Estimated by a model fitted to DFT

Crystal	Space group	System	Method	Result
cubic BN	-	Hf occupying one B site paired with substitutional Hf on the B site at nearest-neighbour distance	ML-predicted HSE06	energy released by the reaction Hf_B(-1) + Hf_B(-1) → Hf_B–Hf_B(-2) 1.58 eV
monoclinic HfO2	-	Li at an interstitial site and the N_i defect on neighbouring sites	ML-predicted HSE06	binding energy (positive if they attract) (Li_i(+1) + N_i(+2) → Li_i–N_i(+3)) -0.17 eV
zinc-blende SiGe	F-43m	niobium at a silicon site paired with a hydrogen atom at an interstitial site, an ordered alloy	surrogate HSE06	binding energy of the neutral pair 1.18 eV
HfZrO4	Pc	W-on-Hf substitution directly beside one Na atom in place of a host Hf atom, an ordered alloy	ML-estimated HSE06	association energy for Na_Hf(0) + W_Hf(+2) → Na_Hf–W_Hf(+2) 0.36 eV